Machine-learning estimates, not calculations

| Crystal | Space group | System | Functional | Migration barrier [eV] |
|---|---|---|---|---|
| GaP | - | -3 state of the B_Ga-V_Ga pair, zinc-blende | ML-estimated r2SCAN | 2.34 |
| MgO | Fm-3m | La hopping via vacancies, rock-salt, on Mg's site, paired with a vacancy of Mg, charge -1 | surrogate r2SCAN | 2.93 |